Estimates, from a fitted model

The ML-estimated Debye temperature of YFe₀.₁₅Re₁.₈₅SiC (space group Cmcm) is on the order of 647 K.
Nominal ML-estimated Debye temperature of TiTaScMoCo: 348 kelvin
For NaCr₂Se₂ (sodium chromium selenide), the room-temperature ML-estimated Debye temperature is 213 K.
The reference value for the ML-estimated Debye temperature of CsNaBr2 is 150 kelvins.